Ir₇Mg₄As₆ in Im3̄m, no. 229
functional: ML-DFT-r2SCAN
imaginary part of the interband dielectric function at 5 eV: 9.8

Co₄Mo₄Si₇ in I4/mmm, no. 139
functional: ML-DFT-r2SCAN
imaginary part of the interband dielectric function at 5 eV: 11.9

FeNb₄Ca in P3̄, no. 147
functional: ML-DFT-r2SCAN
imaginary part of the interband dielectric function at 5 eV: 9.0

Bi₃Zr₅O in P6₃/mcm, no. 193
functional: ML-DFT-r2SCAN
imaginary part of the interband dielectric function at 5 eV: 11.8

GaNi₉Cr₂ in P4/mmm, no. 123
functional: ML-DFT-r2SCAN
imaginary part of the interband dielectric function at 5 eV: 6.20

Pt₂Pd₆Sc₈Ho in P4mm, no. 99
functional: ML-DFT-r2SCAN
imaginary part of the interband dielectric function at 5 eV: 14.5

NiYP in P6̄m2, no. 187
functional: ML-DFT-r2SCAN
imaginary part of the interband dielectric function at 5 eV: 8.5

Sr3Co2 in P-3m1
functional: ML-DFT-r2SCAN
imaginary part of the interband dielectric function at 5 eV: 2.05

Ti₃NiAs₆ in R3̄, no. 148
functional: ML-DFT-r2SCAN
imaginary part of the interband dielectric function at 5 eV: 10.8

Zn₃CuPd₄ in I4/mmm, no. 139
functional: ML-DFT-r2SCAN
imaginary part of the interband dielectric function at 5 eV: 5.65

InAg4Se8 in F-43m
functional: ML-DFT-r2SCAN
imaginary part of the interband dielectric function at 5 eV: 5.25

NiCu3Sb4 in P4/mmm
functional: ML-DFT-r2SCAN
imaginary part of the interband dielectric function at 5 eV: 7.03

CuPt₂Pd₂ in P3̄m1, no. 164
functional: ML-DFT-r2SCAN
imaginary part of the interband dielectric function at 5 eV: 4.67

Y₃N₂Te in P6₃/mmc, no. 194
functional: ML-r2SCAN+rVV10
imaginary part of the interband dielectric function at 5 eV: 7.44

InPdBa₂ in P4/mmm, no. 123
functional: ML-DFT-r2SCAN
imaginary part of the interband dielectric function at 5 eV: 3.94

GaNi₆MgN₂ in Fm3̄m, no. 225
functional: ML-DFT-r2SCAN
imaginary part of the interband dielectric function at 5 eV: 8.8

NiMn₂Ge in I4̄m2, no. 119
functional: ML-DFT-r2SCAN
imaginary part of the interband dielectric function at 5 eV: 9.2

Sr5Ge3 in P4/ncc
functional: ML-DFT-r2SCAN
imaginary part of the interband dielectric function at 5 eV: 5.25

Ni₂Nb₂Te₂S in P6₃/mmc, no. 194
functional: ML-DFT-r2SCAN
imaginary part of the interband dielectric function at 5 eV: 9.3

Bi₂DyLi₃ in P3̄m1, no. 164
functional: ML-DFT-r2SCAN
imaginary part of the interband dielectric function at 5 eV: 9.4

Rh₂Zn₁₂Nb₆Sc₃Y₉ in P4/mmm, no. 123
functional: ML-DFT-r2SCAN
imaginary part of the interband dielectric function at 5 eV: 7.04

IrGaSb₂ in Cmcm, no. 63
functional: ML-r2SCAN+rVV10
imaginary part of the interband dielectric function at 5 eV: 12.2

Pd2NiP in Cmcm
functional: ML-DFT-r2SCAN
imaginary part of the interband dielectric function at 5 eV: 6.76

Eu4As2O in I4/mmm
functional: ML-r2SCAN+rVV10
imaginary part of the interband dielectric function at 5 eV: 6.55

Sc₈P₄Se₃ in C2/m, no. 12
functional: ML-DFT-r2SCAN
imaginary part of the interband dielectric function at 5 eV: 8.19

Ga₂Ca₆NF in Fm3̄m, no. 225
functional: ML-DFT-r2SCAN
imaginary part of the interband dielectric function at 5 eV: 4.29

CoSc₃C in Pm3̄m, no. 221
functional: ML-DFT-r2SCAN
imaginary part of the interband dielectric function at 5 eV: 6.69

Pt₃PdIn₂LaCa in I4mm, no. 107
functional: ML-DFT-r2SCAN
imaginary part of the interband dielectric function at 5 eV: 6.52

MgSn in Pm-3m
functional: ML-DFT-r2SCAN
imaginary part of the interband dielectric function at 5 eV: 2.52

Pd₂Si₃ in Pnma, no. 62
functional: ML-DFT-r2SCAN
imaginary part of the interband dielectric function at 5 eV: 9.7

Pt₅PdFeZnCa₂N in Imm2, no. 44
functional: ML-DFT-r2SCAN
imaginary part of the interband dielectric function at 5 eV: 5.51

MgLa3Ga8 in P3m1
functional: ML-DFT-r2SCAN
imaginary part of the interband dielectric function at 5 eV: 6.88